Calculated results with some random noise added

monoclinic HfO2 [P21/c], Zr on Hf's site next to interstitial Cu; approximate HSE06; +3/+2 thermodynamic level (from VBM): 0.06 eV